Values estimated by a neural network for known or invented materials (not calculations):

K3HoSi2O7 (R-3c), (0001) surface | ML-r2SCAN | adsorption energy of CO calculated with the r²SCAN functional: -0.55 eV
Ge₂₄P₁₀Se₆₆ glass | ML-r2SCAN+rVV10 (remark: a learned potential made the glass) | density ρ: 3.99 g/cc